ML estimates for possibly hypothetical materials (not calculations):

When Cu2GaInTe4 [I-4] is calculated with ML-r2SCAN+rVV10, the cV(298 K) is 0.233 J g⁻¹ K⁻¹. When Al2Au4La [C2/m] is calculated with ML-r2SCAN, the density of states at the Fermi energy including spin-orbit interaction is 0.368 per eV per atom. When B2MnOs [Amm2] is calculated with ML-r2SCAN, the elastic modulus is 419 GPa. We ran ML-r2SCAN, against HSE06's band edges on interstitial H in TeZn [F-43m] and found that its depth of the deepest CTL from the closest band edge is 1.09 eV.